Estimated by a model fitted to DFT

crystal & case & method & remark & -1/-2 charge-state transition energy above the VBM [eV] \\
\hline
polar orthorhombic HfO2 & In_Hf-Mo_Hf complex & estimated HSE06 & shallow levels aren't counted & 4.69 \\